Predictions of a model fitted to DFT for materials that may not exist.

[ML-hybrid DFT (HSE06)] CoAs2O6 (space group C2/m), (100) surface, from the bulk band edges: ionisation energy = 7.81 eV
[ML-DFT (r2SCAN)] CdRbPO4 (space group P21/m, no. 11), (100) surface plane, from the bulk band edges: ionisation energy = 5.58 eV
[ML-hybrid DFT (HSE06)] CaNaP (space group P21, no. 4), (001) surface plane, from the bulk band edges: ionisation energy = 3.00 eV
[ML-hybrid DFT (HSE06)] YAt3 (space group R-3, no. 148), (10-14) surface plane, from the bulk band edges: ionisation energy = 6.54 eV
[ML-hybrid DFT (HSE06)] liebenbergite (Ni2SiO4), (100) surface plane, from the bulk band edges: ionisation energy = 6.32 eV
[ML-DFT (r2SCAN)] C16H18O3 (space group P21, no. 4), (100) surface plane, from the bulk band edges: ionisation energy = 5.29 eV
[ML-hybrid DFT (HSE06)] Cr2OF5 (space group C2/m), (001) surface, from the bulk band edges: ionisation energy = 9.37 eV
[ML-hybrid DFT (HSE06)] ZnLiAsO4 (space group Pna21, no. 33), (010) surface plane, from the bulk band edges: ionisation energy = 8.79 eV
[ML-hybrid DFT (HSE06)] Rb6CaTe4 (space group P63mc), (10-10) surface, from the bulk band edges: ionisation energy = 3.64 eV
[ML-hybrid DFT (HSE06)] anti-K2NiF4-type Bi2Ca4O, (101) surface plane, from the bulk band edges: ionisation energy = 2.97 eV
[ML-hybrid DFT (HSE06)] MoGa26As27 (space group F-43m), (110) surface, from the bulk band edges: ionisation energy = 5.15 eV
[ML-hybrid DFT (HSE06)] HgKF3 (space group Pm-3m, no. 221), (210) surface plane, from the bulk band edges: ionisation energy = 6.63 eV
[ML-hybrid DFT (HSE06)] WSmO4Cl (space group P21/c, no. 14), (10-2) surface plane, from the bulk band edges (remark: 4f levels left out): ionisation energy = 8.70 eV
[ML-hybrid DFT (HSE06)] Ga2Ba3SiO9 (space group P63mc, no. 186), (10-10) surface plane, from the bulk band edges: ionisation energy = 5.15 eV
[ML-DFT (r2SCAN)] GdB2O5H (space group P21/c, no. 14), (100) surface plane, from the bulk band edges: ionisation energy = 6.99 eV
[ML-hybrid DFT (HSE06)] CdI2-type ZnO2H2, (01-14) surface plane, from the bulk band edges: ionisation energy = 6.66 eV
[ML-r²SCAN+rVV10] K2Se (space group Fm-3m, no. 225), (110) surface plane, from the bulk band edges: ionisation energy = 4.18 eV
[ML-r²SCAN+rVV10] SnCN2 (space group C2221), (061) surface, from the bulk band edges: ionisation energy = 5.27 eV
[ML-hybrid DFT (HSE06)] PtLi2F6 (space group R-3, no. 148), (01-12) surface plane, from the bulk band edges: ionisation energy = 9.58 eV
[ML-hybrid DFT (HSE06)] Mg3Sr4Te5Se2 (space group Pmc21, no. 26), (210) surface plane, from the bulk band edges: ionisation energy = 5.07 eV
[ML-DFT (r2SCAN)] Y(OH)3 (space group P63/m), (11-20) surface, from the bulk band edges: ionisation energy = 5.81 eV
[ML-hybrid DFT (HSE06)] ordered Hg0.5Zn0.5S (space group Pmc21, no. 26), (010) surface plane, from the bulk band edges: ionisation energy = 6.33 eV
[ML-hybrid DFT (HSE06)] PaCuTlSe3 (space group Cmcm, no. 63), (001) surface plane, from the bulk band edges: ionisation energy = 5.28 eV
[ML-r²SCAN+rVV10] C18H28Cl4Ta4O10S2Zn (space group P-1, no. 2), (001) surface plane, from the bulk band edges: ionisation energy = 5.92 eV
[ML-hybrid DFT (HSE06)] HfGe8Si7 (space group F-43m, no. 216), (110) surface plane, from the bulk band edges: ionisation energy = 4.99 eV
[ML-hybrid DFT (HSE06)] Rb3SbS3 (space group P213, no. 198), (100) surface plane, from the bulk band edges: ionisation energy = 4.43 eV
[ML-hybrid DFT (HSE06)] AlGa7Ag8O16 (space group C2/m, no. 12), (11-2) surface plane, from the bulk band edges: ionisation energy = 6.05 eV
[ML-hybrid DFT (HSE06)] HgP2 (space group Pna21, no. 33), (010) surface plane, from the bulk band edges: ionisation energy = 5.27 eV
[ML-r²SCAN+U] VSi2B2O8 (space group P-3, no. 147), (2-1-11) surface plane, from the bulk band edges: ionisation energy = 5.54 eV
[ML-r²SCAN+U] Ni3Fe4Ta6O24 (space group P-1, no. 2), (010) surface plane, from the bulk band edges: ionisation energy = 7.14 eV
[ML-DFT (r2SCAN)] C22H44N2O4 (space group P-1), (112) surface, from the bulk band edges: ionisation energy = 5.63 eV
[ML-r²SCAN+rVV10] Nd2Cu2Te3S (space group C2, no. 5), (001) surface plane, from the bulk band edges (remark: 4f levels left out): ionisation energy = 4.97 eV